Learned estimates of DFT results for materials that may not exist (not first-principles results):

ML-HSE06+SOC run on InAs–Al0.6875Ga0.3125As0.875P0.125 heterointerface, pseudomorphic on InAs0.8125Sb0.1875(001) (remark: this method failed a lab check) finished: valence band step from Al0.6875Ga0.3125As0.875P0.125 to InAs = 0.0 eV
ML-HSE run on KPdO(AsO4) (C2/c) finished: estimated electronic band gap = 1.5 eV